Values estimated by a neural network for real and hypothetical materials (not first-principles results)

| compound | space group | case | functional | result |
|---|---|---|---|---|
| Zr5Ga4Si4 | I4/m | - | ML-r²SCAN | interband part of Im ε(ω) at a photon energy of 5 eV 12.3 |
| Ag9O10 | P-1 | - | ML-r2SCAN+U+rVV10 | magnetization M 0.001 Bohr magnetons per atom |
| TiTe$_2$Se$_6$ | C2/m | at 300 K | ML-r2SCAN+rVV10 | lattice thermal conductivity including grain-boundary scattering (100 nm grains) 1.43 W m⁻¹ K⁻¹ |
| Zr$_3$V$_{12}$Te$_7$O$_{51}$ | P$\bar{1}$ | - | ML-r2SCAN shifted to the HSE06 gap | optical absorption coefficient for vertical transitions at a wavelength of 589 nm 0.0 per μm |
| CsBeVS$_3$ | P$\bar{1}$ | - | ML-HSE06 | n$_{max}$ − n$_{min}$ 0.614 |
| Ho$_{10}$Zr$_6$ScAl | C2/m | - | ML-r²SCAN | luminous transmittance of a 10 nm thick film 24.2 % |
| Zr$_8$GeGa$_2$ | C2/m | - | ML-r²SCAN | reflectivity at 650 nm 55.7 % |
| Na$_9$Cu$_7$O$_8$ | P4$_2$/mmc | - | ML-r2SCAN+U | max. atomic-sphere spin moment m$_s$ 0.68 μ_B |